Estimated by a model fitted to DFT

We ran surrogate r²SCAN+rVV10 on Pm-3m CsAu(110) on Pnma GeS(001) and found that its work per unit area to separate the interface into two free surfaces is 0.62 J/m².
We ran surrogate r²SCAN+rVV10 on Fd-3m LaPt2(111) on Pnma GeSe(100) (remark: this method failed a lab check: work of separation) and found that its work per unit area to separate the interface into two free surfaces is 1.73 J/m².
We ran surrogate r²SCAN+rVV10 on a RbHoS2(0001)/KDyS2(0001) junction and found that its work per unit area to separate the interface into two free surfaces is 1.28 J/m².
We ran surrogate r²SCAN+rVV10 on an Al(111)/Nb2Se3(10-1) junction and found that its work per unit area to separate the interface into two free surfaces is 0.68 J/m².